# A fitted model's guesses

NaLa3TlAg2 in P1 by ML-DFT (r2SCAN) → daylight through a 10 nm film 30.0 %
ErPtGe2 in Immm by ML-DFT (r2SCAN) → daylight through a 10 nm film 23.9 %
Al6MgGa2 in P4/mmm by ML-DFT (r2SCAN) → daylight through a 10 nm film 7.29 %
Y4ZnAl3 in Imm2 by ML-DFT (r2SCAN) → daylight through a 10 nm film 37.8 %